Output of a DFT surrogate for real and hypothetical materials (not simulated directly):

| Compound | Functional | Remark | Electron injection barrier [eV] |
|---|---|---|---|
| Fm$\bar{3}$m Ag(111)/I4$_1$/amd NbBO$_4$(110) contact | ML-r2SCAN+rVV10 with HSE06 band edges | this method failed a lab check | 0.4 |
| P63/mcm Nb5N6(10-10) on F-43m CdTe(100) | ML-r2SCAN+rVV10 with HSE06 band edges | this method failed a lab check | 0.1 |
| C2/m Nb$_2$Se(100)/R$\bar{3}$m AgInO$_2$(01$\bar{1}$2) contact | ML-r2SCAN+rVV10 with HSE06 band edges | this method failed a lab check | -0.1 |
| Cmce Ga(001) on I41/a BaAu2O4(110) | ML-r2SCAN+rVV10 with HSE06 band edges | this method failed a lab check | 1.0 |
| Fm-3m Yb(100) on R-3c LaAlO3(01-12) | ML-r2SCAN+rVV10 with HSE06 band edges | this method failed a lab check | 1.4 |
| P63/mmc Zr(10-11) on P21/m ZrSe3(001) | ML-r2SCAN+rVV10 with HSE06 band edges | this method failed a lab check | -0.1 |
| P6/mmm NbAu$_2$(11$\bar{2}$0)/P2$_1$3 FeSi(100) contact | ML-r2SCAN+rVV10 with HSE06 band edges | this method failed a lab check | 0.8 |
| Fm-3m Pt(111) on R-3m RbLaS2(10-14) | ML-r2SCAN+rVV10 with HSE06 band edges | this method failed a lab check | 1.4 |
| I4/mcm Hf$_2$Si(101)/Pnma GeSe(100) contact | ML-r2SCAN+rVV10 with HSE06 band edges | this method failed a lab check | 0.4 |
| Pm$\bar{3}$m CoAl(110)/C2/m Y$_2$Si$_2$O$_7$(110) contact | ML-r2SCAN+rVV10 with HSE06 band edges | this method failed a lab check | 2.2 |
| Pm-3m RuAl(110) on Pnnm In4Se3(010) | ML-r2SCAN+rVV10 with HSE06 band edges | this method failed a lab check | 0.1 |
| C2/m NbAs$_2$(001)/Fm$\bar{3}$m NaCl(100) contact | ML-r2SCAN+rVV10 with HSE06 band edges | this method failed a lab check | 1.8 |
| P63/mmc ZrNi3(0001) on F-43m GaP(110) | ML-r2SCAN+rVV10 with HSE06 band edges | this method failed a lab check | 1.1 |
| P63/mmc Ti2GaC(0001) on Pm-3m BaSnO3(110) | ML-r2SCAN+rVV10 with HSE06 band edges | this method failed a lab check | -0.8 |
| Pm$\bar{3}$n W(100)/Pmc2$_1$ AlInN$_2$(010) [wurtzite (10-10)] contact | ML-r2SCAN+rVV10 with HSE06 band edges | this method failed a lab check | 0.4 |
| P6/mmm YSi$_2$(10$\bar{1}$1)/P$\bar{3}$m1 Ge$_2$As$_2$Te$_5$(0001) contact | ML-r2SCAN+rVV10 with HSE06 band edges | this method failed a lab check | 0.0 |